ML-HSE06 hybrid DFT gives Fr8AgLi16V7Se32 (P1) an estimated bandgap energy of 1.5 eV.
ML-HSE06 hybrid DFT gives Ca3MgTi2Ge2O12 (P21/c) an electronic part of the relative permittivity (ε_el) of 4.1.
ML-HSE06 hybrid DFT gives La2HfZnAu2O9 (P23) an estimated bandgap energy of 3.5 eV.
ML-r²SCAN with HSE06 band edges predicts that Ni_{Li} in Ag2Li14Pb3O14 (Immm) (remark: further charges may be stable) has a trap level E_t − E_v (0/+) of 1.7 eV.